Estimates for ideal, clean interfaces

compound & theory & remark & work of separation [J/m²] \\
\hline
Re (0001) coating on CdF$_{2}$ (111) & surrogate r2SCAN+rVV10 & this method failed a lab check: a work of adhesion's change between two substrates & 1.12 \\